Surrogate-model predictions

Calculations on interstitial sulfur diffusion in Al2O3 [R-3c, #167] (corundum, q = 0) with ML-predicted DFT-r2SCAN yield a migration barrier of 1.5 eV.

With surrogate DFT-HSE06, we obtain for interstitial chromium diffusion in BAs [F-43m, #216] (zinc-blende, q = +1) a migration barrier of 2 eV.

Calculations on interstitial phosphorus diffusion in La2O3 [P-3m1, #164] (hexagonal, q = +3) with ML-DFT-HSE06 yield a migration barrier of 1.64 eV.

With ML-predicted DFT-r2SCAN, we obtain for interstitial calcium diffusion in CdTe (q = +2) a migration barrier of 1.01 eV.

Calculations on Ge migration by the interstitial mechanism in ZrSiO4 [I41/amd] (zircon-type, charge +4) with ML-DFT-r2SCAN yield a migration barrier of 1.03 eV.

With ML-predicted DFT-r2SCAN, we obtain for the hydrogen–vacancy pair moving on the cobalt sublattice in Co [P63/mmc, #194] (hcp) a migration barrier of 0.6 eV.

With ML-predicted DFT-r2SCAN, we obtain for interstitial iron diffusion in ordered Hf0.5Zr0.5O2 [Pc, #7] (ordered ferroelectric, q = +3) a migration barrier of 2.43 eV.

With estimated DFT-HSE06, we obtain for the nitrogen–vacancy pair moving on the oxygen sublattice in SrTiO3 [I4/mcm, #140] (tetragonal, q = -1) a migration barrier of 2.31 eV.